Rough figures, taken from calculations and perturbed at random

{"formula": "baddeleyite-type HfO2", "case": "single Ca atom replacing Hf immediately neighbouring a single Ti atom replacing Hf", "xc": "approximate HSE06", "remark": "the host may rearrange around Ca_Hf–Ti_Hf(+2); the host may rearrange around Ca_Hf(0)", "pair binding energy for a Fermi level at the host's own trapped hole's level [eV]": 0.5}